Estimated by a model fitted to DFT

{"formula": "orthorhombic RuP2(010)/cubic KI(100)", "xc": "estimated r2SCAN+rVV10", "ideal work of separation [J/m²]": 0.37}
{"formula": "cubic TaN(100)/tetragonal Ni2B(110)", "xc": "estimated r2SCAN+rVV10", "ideal work of separation [J/m²]": 3.1}
{"formula": "Pt(111)–RuO2(101) interface", "xc": "estimated r2SCAN+rVV10", "remark": "this method has passed no lab check, and failed one on pairs that react", "ideal work of separation [J/m²]": 1.89}
{"formula": "cubic VRh3(100)/cubic PdCu3(110)", "xc": "estimated r2SCAN+rVV10", "ideal work of separation [J/m²]": 4.34}
{"formula": "hexagonal AlN(11-20)/hexagonal ZnO(10-10)", "xc": "estimated r2SCAN+rVV10", "ideal work of separation [J/m²]": 2.21}
{"formula": "Cmcm CrB(010) on Im-3m Na(100)", "xc": "estimated r2SCAN+rVV10", "ideal work of separation [J/m²]": 1.25}
{"formula": "P63/mmc Mg(10-11) on P6/mmm BaAg5(10-10)", "xc": "estimated r2SCAN+rVV10", "ideal work of separation [J/m²]": 1.69}
{"formula": "Ag(001)–Bi2O3(010) interface", "xc": "estimated r2SCAN+rVV10", "remark": "this method failed a lab check: a work of adhesion's change between two substrates", "ideal work of separation [J/m²]": 0.67}
{"formula": "orthorhombic PdSi(101)/cubic TmNiSb(110)", "xc": "estimated r2SCAN+rVV10", "remark": "this method failed a lab check: work of separation", "ideal work of separation [J/m²]": 2.25}
{"formula": "monoclinic ZrTe3(10-1)/hexagonal Hf(0001)", "xc": "estimated r2SCAN+rVV10", "ideal work of separation [J/m²]": 2.71}
{"formula": "hexagonal Tb(0001)/cubic BaF2(111)", "xc": "estimated r2SCAN+rVV10", "remark": "this method failed a lab check: work of separation", "ideal work of separation [J/m²]": 0.51}
{"formula": "I4/mmm Y2BiO2(103) on R3m InGaZnO4(11-20)", "xc": "estimated r2SCAN+rVV10", "remark": "this method failed a lab check: work of separation", "ideal work of separation [J/m²]": 1.64}
{"formula": "tetragonal Nb4O5(101)/tetragonal SnO2(110)", "xc": "estimated r2SCAN+rVV10", "remark": "this method failed a lab check: work of separation", "ideal work of separation [J/m²]": 2.22}
{"formula": "Re(0001)–ZnTiO3(10−14) interface", "xc": "estimated r2SCAN+rVV10", "remark": "this method failed a lab check: a work of adhesion's change between two substrates", "ideal work of separation [J/m²]": 1.75}
{"formula": "orthorhombic Nb2C(011)/tetragonal MgGeAs2(100)", "xc": "estimated r2SCAN+rVV10", "remark": "this method failed a lab check: work of separation", "ideal work of separation [J/m²]": 2.63}
{"formula": "cubic Ir2P(110)/rhombohedral Y2C(0001)", "xc": "estimated r2SCAN+rVV10", "ideal work of separation [J/m²]": 3.68}
{"formula": "AgMg(110) on TiAl-ended Ti3AlN(111) (antiperovskite structure)", "xc": "estimated r2SCAN+rVV10", "remark": "this method has passed no lab check, and failed one on pairs that react", "ideal work of separation [J/m²]": 2.63}
{"formula": "rhombohedral TlBiTe2(01-12)/rhombohedral MgB9N(0001)", "xc": "estimated r2SCAN+rVV10", "ideal work of separation [J/m²]": 1.06}
{"formula": "tetragonal Zr2Ni(110)/cubic YMg(110)", "xc": "estimated r2SCAN+rVV10", "ideal work of separation [J/m²]": 2.44}
{"formula": "cubic Mo3Ge(100)/trigonal CdAs2O6(10-12)", "xc": "estimated r2SCAN+rVV10", "remark": "this method failed a lab check: work of separation", "ideal work of separation [J/m²]": 3.17}
{"formula": "P21/m MoTe2(001) on I4/mmm Pt2Si(101)", "xc": "estimated r2SCAN+rVV10", "ideal work of separation [J/m²]": 0.92}
{"formula": "hexagonal ZnO(10-10)/cubic SrTe(100)", "xc": "estimated r2SCAN+rVV10", "ideal work of separation [J/m²]": 0.89}
{"formula": "Pm-3n V3Ge(110) on Pnma Ca3SiO(100)", "xc": "estimated r2SCAN+rVV10", "remark": "this method failed a lab check: work of separation", "ideal work of separation [J/m²]": 2.12}
{"formula": "tetragonal W2B(001)/cubic Cu(110)", "xc": "estimated r2SCAN+rVV10", "ideal work of separation [J/m²]": 4.19}